To the reader: each result here is what a machine-learned model estimates the named functional would give, not a calculation or measurement. Some random noise has been added.

Checked the estimated r2SCAN best-site segregation energy for the amorphous Sc0.8Y0.2O1.5/Si(001) interface with the Zn_i defect (remark: an idealized interface; a learned potential made the glass) and got -1.4 eV.
[estimated r2SCAN] The interfacial segregation energy for In at a site normally held by Si at the TaC/Si(001) interface (remark: an idealized interface) is -1.6 eV.
We report the estimated r2SCAN solute segregation energy (energy with the dopant at its preferred interface site less that with it in the semiconductor) for the Na_i defect at the interface of SiGe(001) with an overlayer of amorphous La0.9Ga0.1O1.5 (remark: an idealized interface; a learned potential made the glass) as -3.2 eV.
The estimated r2SCAN functional places the solute segregation energy (energy with the dopant at its preferred interface site less that with it in the semiconductor) for a single O interstitial sitting between the amorphous Y0.6B0.4O1.5 film and the Si(001) surface (remark: an idealized interface; a learned potential made the glass) at -1.16 eV.
Estimated best-site segregation energy for the Cr interstitial at the interface of Zr2Ag (relaxed from COD 1509570) on Ge(001) (remark: an idealized interface) (estimated r2SCAN): -2.6 eV.
The entry for a single vanadium interstitial where amorphous Tb2O3 meets Si(001) (remark: an idealized interface; a learned potential made the glass) records the estimated r2SCAN dopant segregation energy (positive if the dopant prefers the semiconductor interior to every interface site) as -3.1 eV.
For the segregation energy per dopant atom for the YZn (relaxed from COD 1541248)/SiGe(001) heterointerface hosting a single vanadium interstitial (remark: an idealized interface), the estimated r2SCAN value is -2.0 eV.
We report the estimated r2SCAN segregation energy (best interface site versus semiconductor bulk, negative values favour pile-up) for HfSi on SiGe(110) with the Sn_Si substitutional defect at the interface (remark: an idealized interface) as -0.6 eV.
With the estimated r2SCAN functional, the dopant segregation energy (best interface site relative to the semiconductor interior, negative if the interface is preferred) for an interface between NbSi2 (CrSi2 type) and SiGe(001) containing Be on a host lattice site (remark: an idealized interface) works out to -0.9 eV.
Estimated r2SCAN puts the segregation energy per atom (most stable interface position minus a position inside the semiconductor) for substitutional Se on the Si site at the TaB/SiGe(110) interface (remark: an idealized interface) at -2.7 eV.
Question: For an extra S atom between lattice sites sitting between the WSi2 film and the Si(001) surface (remark: an idealized interface), what is the segregation energy per atom (most stable interface position minus a position inside the semiconductor) in estimated r2SCAN? Answer: -2.42 eV.
Based on estimated r2SCAN, the interfacial dopant segregation energy for the Pd_i defect at the interface of Si(111) with an overlayer of Y2In (relaxed from COD 1539401) (remark: an idealized interface) is estimated at about -2.6 eV.
Estimated r2SCAN minimum segregation energy (interface minus semiconductor interior, at the most favourable site) for S at a site normally held by Si at the interface that SiGe3(001) forms with amorphous Y0.8Ta0.2O1.7 (remark: an idealized interface; a learned potential made the glass): about -1.3 eV.
Density functional theory with estimated r2SCAN puts the segregation energy (dopant energy at the best interface site minus that inside the semiconductor) for substitutional Ga sitting between the VGe2 film and the Si(001) surface (remark: an idealized interface) at about -1.2 eV.
Based on estimated r2SCAN, the interface segregation energy (referenced to the dopant inside the semiconductor, negative if the best interface site attracts it) for an interface between Pt3In (relaxed from COD 9009698) and Si(001) containing interstitial S (remark: an idealized interface) is estimated at about -2.3 eV.
Applied to Ti2Cu3 (relaxed from COD 1525232) on Si(001) with a single Ru interstitial at the interface (remark: an idealized interface), estimated r2SCAN gives the segregation energy as about -2.9 eV.
